Task: estimate the ML-r2SCAN+rVV10 result for monolayer GaSe on TaC(100).
Answer: unrelaxed work of separation 0.6 J/m²

Q: What does ML-DFT (r2SCAN) give for amorphous Si43Sc28Ge17B12 oxide (remark: a learned potential made the glass)?
A: The static dielectric constant is 7.1.

Q: What does ML-r2SCAN+rVV10 give for HfN(110) (rock salt type) covered by Ni(111) (remark: this method failed a lab check)?
A: The work of separation is 3.9 J/m².

Task: estimate the ML-r2SCAN with HSE06 band edges result for S-site F (F_S) in Ga₂S₃ [P6₁, No. 169] (remark: further charges may be stable).
Answer: transition level above valence band (+1/0) 1.8 eV

Task: estimate the ML-DFT (r2SCAN) result for Ru₅Ir₇ [P3m1, No. 156].
Answer: shear modulus 221 GPa

Q: What does ML-r2SCAN+rVV10 give for a dilute Ti solute in C [P63/mmc]?
A: The heat of solution from its element is 4.5 eV.

Q: What does ML-r2SCAN+rVV10 with HSE06 band edges give for F-43m CdTe(110) on P42/mnm TiO2(100)?
A: The valence offset (film less substrate) is 2.6 eV.

Q: What does ML-DFT (r2SCAN) give for a (1 2 0)-oriented MgSr₇O₈ surface [Cm, No. 8]?
A: The surface energy is 0.6 J/m².

Task: estimate the ML-r2SCAN with HSE06 band edges result for Sn-site Ta (Ta_Sn) in Cu₆Zn₃Sn₃Se₄S₈ [Cm, No. 8] (in the growth that favours it most) (remark: further charges may be stable).
Answer: formation energy with Fermi level in mid gap 1.3 eV

Q: What does ML-r2SCAN+rVV10 give for a (0 1 1)-oriented FrCdTe₂ surface [P2₁/c, No. 14]?
A: The surface energy is 0.3 J/m².

Task: estimate the ML-r2SCAN, from the Fermi surface result for Ag₅CaSi [P4/mmm, No. 123].
Answer: mean plasma frequency 5.8 eV

Task: estimate the ML-DFT (r2SCAN) result for Zn₄HfN₄ [P1, No. 1].
Answer: estimated band gap 1.1 eV

Task: estimate the ML-r2SCAN with hybrid band edges result for a film of a-Ga₀.₉Si₀.₁O₀.₉₄N₀.₄ on GaN (remark: a learned potential made the glass; this method failed a lab check).
Answer: electron barrier 0.4 eV

Task: estimate the ML-DFT (r2SCAN) result for Ta₈GaNiC₂O₂ [Cmcm, No. 63].
Answer: shear modulus 122 GPa

Task: estimate the ML-DFT (PBEsol) result for HfFe4B2 [P42/mnm].
Answer: phonon-limited resistivity at 300 K 38 μΩ cm

Q: What does ML-r2SCAN+rVV10 give for the NiAl(110)/PdS₂ monolayer contact?
A: The unrelaxed work of separation is 1.7 J/m².

Q: What does ML-DFT (r2SCAN) give for MoP on AlN(0001)?
A: The interface energy is 2.2 J/m².

Task: estimate the ML-r2SCAN+rVV10 result for TaTe₄I (2L) (remark: this method failed a lab check).
Answer: work of separation 0.29 J/m²

Q: What does ML-DD-r2SCANH with spin-orbit coupling give for BaInAsSe [R3m, No. 160]?
A: The estimated band gap is 1.0 eV.

Q: What does ML-DFT (r2SCAN) give for a (1 1 0)-oriented Rb₂PbZnF₆ surface [Fm3̄m, No. 225]?
A: The ionization energy is 6.6 eV.

Q: What does ML-DFT (r2SCAN) give for F dissolved in Ta at 800 K?
A: The free energy of segregation to grain boundaries is -1.4 eV.

Task: estimate the ML model of a learned potential result for Ge₁₆Sb₂₂Se₆₂ glass.
Answer: density 4.6 g/cm³

Q: What does ML-r2SCAN with HSE06 band edges give for the diamond(110)/BaSi₆ interface (remark: this method failed a lab check)?
A: The electron barrier is 4.2 eV.

Task: estimate the ML-HSE06 with spin–orbit coupling result for the junction between AlGaN (Al content 12.5%) and InAlN (In content 18.75%), coherently strained to (0001)-oriented AlN (remark: this method failed a lab check).
Answer: hole barrier from the first layer into the second 0.2 eV